| Formula | Method | Remark | Separation work [J m⁻²] |
|---|---|---|---|
| film of tetragonal MnGa (001) on rhombohedral SrCeN₂ (101̄4) | ML-r2SCAN+rVV10 | this method failed a lab check | 1.83 |
| film of hexagonal C (0001) on defect chalcopyrite ZnIn₂Te₄ (100) | ML-r2SCAN+rVV10 | this method failed a lab check | 0.15 |
| film of rhombohedral RbNdSe₂ (0001) on pyrochlore Gd₂Ti₂O₇ (100) | ML-r2SCAN+rVV10 | this method failed a lab check | 0.60 |
| P63/m AcCl3(10-10) on Pnma GeS(100) | ML-r2SCAN+rVV10 | this method failed a lab check | 0.17 |
| R-3m BaGeF6(11-20) on F-43m CdS(110) | ML-r2SCAN+rVV10 | this method failed a lab check | 0.35 |
| Pnma SrGd2O4(100) on P-4m2 CdZnTe2(100) [zincblende (110)] | ML-r2SCAN+rVV10 | this method failed a lab check | 0.53 |
| Pm-3n Nb3Au(110) on Pnnm RuAs2(010) | ML-r2SCAN+rVV10 | this method failed a lab check | 3.68 |
| film of rhombohedral RbDyS₂ (101̄1) on cubic LaP (100) | ML-r2SCAN+rVV10 | this method failed a lab check | 0.43 |